According to ML-r²SCAN+rVV10 shifted to the HSE06 gap, dioxovanadium(V) chloride (space group Cmcm) has a theoretical maximum power conversion efficiency of a 0.5 μm thick solar cell from direct absorption of 7.9 %.
At the ML-r²SCAN+rVV10 shifted to the HSE06 gap level, Na2Zn5S6 (space group P-4m2) shows a theoretical maximum power conversion efficiency of a 0.5 μm thick solar cell from direct absorption of 2.8 %.
At the ML-r²SCAN+U shifted to the HSE06 gap level, Bi2O7Sn (space group P2_1) shows a theoretical maximum power conversion efficiency of a 0.5 μm thick solar cell from direct absorption of 21.9 %.
According to ML-r²SCAN+U shifted to the HSE06 gap, SrGe2O4 (space group P32) has a theoretical maximum power conversion efficiency of a 0.5 μm thick solar cell from direct absorption of 0.0 %.